Machine-learning estimates, not calculations

| Formula | Space group | System | Method | Remark | Result |
|---|---|---|---|---|---|
| monoclinic HfO2 | - | C_Hf-Ca_Hf pair | ML-HSE06 | shallow levels aren't counted | 0/-2 level, VBM-referenced 1.63 eV |
| 4H-SiC | P63mc | vanadium-for-Si substitution adjacent to a Fe-for-Si substitution | surrogate HSE06 | - | binding energy Eb (energy cost of separating the pair) for EF = Ev + Eg/2 0.49 eV |